Output of a DFT surrogate for possibly hypothetical materials:

orthorhombic H12B3P2N [Amm2, no. 38] / ML-GW (G₀W₀@r2SCAN) / estimated E_gap 8.3 eV
trigonal Sr9Sn3O2 [P-3m1, no. 164] / ML-HSE06 / estimated E_gap 0.3 eV
orthorhombic SrAlCrGa4O10 [Pnma, no. 62] / ML-r2SCAN / G 75 GPa
tetragonal BeSiAs2 [I-42d, no. 122], (1 1 6) surface / ML-r2SCAN+rVV10 / surface energy 1.2 J/m²